Estimates for ideal, clean interfaces

monoclinic As2Te3(100) on trigonal MgBr2(0001)
functional: ML-predicted r2SCAN+rVV10
work per unit area to separate the interface into two free surfaces: 0.17 J m-2

tetragonal TaMoN(001) on tetragonal CsAgO(110)
functional: ML-predicted r2SCAN+rVV10
remark: this method failed a lab check: work of separation
work per unit area to separate the interface into two free surfaces: 0.82 J m-2

cubic La(110) on cubic Si(100)
functional: ML-predicted r2SCAN+rVV10
remark: this method failed a lab check: work of separation
work per unit area to separate the interface into two free surfaces: 3.35 J m-2

cubic KCl(110) on cubic CsF(110)
functional: ML-predicted r2SCAN+rVV10
work per unit area to separate the interface into two free surfaces: 0.69 J m-2